Compound	Symmetry	Case	Method	Remark	Result
zinc silicon nitride (ZnSiN2)	Pna21, #33	N self-interstitial (N_{i})	ML-r²SCAN with HSE06 band edges	further charges may be stable	(0/+) donor level above the valence band 2.20 eV
junction between In0.875Ga0.125As and InP on a (001) In0.0625Al0.9375As substrate	-	-	ML-HSE06 with spin–orbit coupling	this method failed a lab check	barrier height for electrons going from the first layer to the second layer 0.45 eV
Li2PbMgO4	I-4m2, #119	Li_Pb–Pb_Li double antisite, charge: 0	ML-r²SCAN+rVV10	-	E_f (close antisite pair) 1.26 eV
Ba3Li8CaGe4S16	R-3m, #166	-	ML-r2SCAN	-	m_h* 1.40 m_e
amorphous W44Nb37La19 oxide	-	-	ML-r²SCAN with HSE06's shift	a learned potential made the glass; this method failed a lab check	predicted optical band gap E_g from the Tauc plot 4.23 eV
P2/c InTaO4(110) on Fm-3m Li2Se(110)	-	-	ML-r²SCAN+rVV10 with HSE06 band edges	-	barrier height for holes going from the film to the substrate -2.38 eV
non-crystalline Se50Ag22Sb17Si11	-	-	ML-r²SCAN+rVV10	a learned potential made the glass	formation energy per atom -0.18 eV atom⁻¹
non-crystalline Ta2O5-Na2O (molar ratio 53:47)	-	-	ML-r²SCAN+rVV10	a learned potential made the glass	Young's modulus E 62 GPa